# Approximate values from a learned model for materials that may not exist (not simulated directly)

Calculations on Ga_Si in ordered MgSn₀.₅Si₀.₅As₂ (I4̄) with ML-r2SCAN with HSE06 band edges (remark: further charges may be stable) yield a transition level above valence band (+1/0) of 0.08 eV.
Calculations on N on O's site in AlTaO4 (Pbcn) with ML-r2SCAN with HSE06 band edges (remark: further charges may be stable) yield a transition level above valence band (+1/0) of 1.44 eV.